Machine-learning estimates (not first-principles results):

YRhIr in Imma, orthorhombic by ML-r2SCAN => bandwidth of hyperbolic dispersion 0.000 eV
Ba2ZrNbC4 in P2/m, monoclinic by ML-r2SCAN => bandwidth of hyperbolic dispersion 0.000 eV
La2VIn5 in Cmcm, orthorhombic by ML-r2SCAN => bandwidth of hyperbolic dispersion 0.000 eV
In2ZrPdO in P4/mmm, tetragonal by ML-r2SCAN => bandwidth of hyperbolic dispersion 0.000 eV
Ti10Al7N in P6_3/mcm, hexagonal by ML-r2SCAN => bandwidth of hyperbolic dispersion 0.000 eV
AlBaMg in P4/nmm by ML-r2SCAN => bandwidth of hyperbolic dispersion 0.018 eV
EuZnIn3 in I4mm by ML-r2SCAN => bandwidth of hyperbolic dispersion 0.000 eV
Zr5BP3 in P6_3/mcm, hexagonal by ML-r2SCAN => bandwidth of hyperbolic dispersion 0.000 eV